Machine-learning estimates for possibly hypothetical materials (not calculations)

[ML-r²SCAN with HSE06's shift] amorphous Si61Hf20Ga10Nb9 oxide (remark: a learned potential made the glass; this method failed a lab check): estimated optical band gap Eg from the Tauc plot = 4.83 eV
[ML-HSE06 + SOC] In0.0625Al0.5Ga0.4375As0.875P0.125/AlP on GaAs(001) (remark: this method failed a lab check): CBM of AlP relative to In0.0625Al0.5Ga0.4375As0.875P0.125 = -0.64 eV
[ML-r²SCAN] W (Pm-3n), single platinum impurity atom: heat of solution ΔH_sol from the pure element = -0.06 eV
[ML-r²SCAN+rVV10] Na2AgAlP2 (Cmce): estimated Eg = 1.49 eV
[ML-r²SCAN] solid solution of aluminum in molybdenum at a temperature of 550 K: Gibbs energy of GB segregation = -0.24 eV
[an ML model of the study of adsorption in HSE06 (starting from r²SCAN's structures)] HfOsSi (0 1 0) (Pnma): ΔE_F* (HSE06) = -2.18 eV
[an ML model of a dielectric-dependent hybrid + SOC] Ba0.5Ca0.5Sn0.5Ti0.5O3/AgTaxSb1−xO3 (x = 0.25) interface on KTa0.5Sb0.5O3(001) (remark: this method failed a lab check): CBM of AgTa0.25Sb0.75O3 relative to Ba0.5Ca0.5Sn0.5Ti0.5O3 = -2.28 eV
[ML-r²SCAN] Na2USiO6 (P-1): low-frequency dielectric constant = 8.9